Learned estimates of DFT results for known or invented materials:

When NiMnAl4O9 (Cc) is calculated with ML-r²SCAN+U shifted to the HSE06 gap, the index of refraction n for 589 nm light is 2.06. When Ba5O5P2Pb2 (Fmmm, no. 69) is calculated with ML-r²SCAN+rVV10 shifted to the HSE06 gap, the index of refraction n for 589 nm light is 2.88. When MgSr4F10 (I4/mmm) is calculated with ML-r²SCAN shifted to the HSE06 gap, the index of refraction n for 589 nm light is 1.45. When Rb9AcSc2Bi6S18 (C2/m) is calculated with ML-r²SCAN shifted to the HSE06 gap+SOC, the index of refraction n for 589 nm light is 3.09. When Bi2F24NiPb8 (P2_1/c, no. 14) is calculated with ML-r²SCAN+U shifted to the HSE06 gap, the index of refraction n for 589 nm light is 1.83. When CrISe (P3m1, no. 156) is calculated with ML-r²SCAN+rVV10 shifted to the HSE06 gap, the index of refraction n for 589 nm light is 3.35. When erbium digermanate (P2_1/m, no. 11) is calculated with ML-r²SCAN shifted to the HSE06 gap, the index of refraction n for 589 nm light is 1.82. When C4H7O2S (P2_1, no. 4) is calculated with ML-r²SCAN+rVV10 shifted to the HSE06 gap, the index of refraction n for 589 nm light is 1.69. When Pb3La3SbC2O14 (P321) is calculated with ML-r²SCAN shifted to the HSE06 gap, the index of refraction n for 589 nm light is 2.05. When AsCa2H (C2, no. 5) is calculated with ML-r²SCAN+rVV10 shifted to the HSE06 gap, the index of refraction n for 589 nm light is 2.98. We ran ML-r²SCAN shifted to the HSE06 gap on H5K4O16PS3 (C2/m, no. 12) and found that its index of refraction n for 589 nm light is 1.53. When Ba5Cl6O4Si (C2/c, no. 15) is calculated with ML-r²SCAN shifted to the HSE06 gap, the index of refraction n for 589 nm light is 1.77.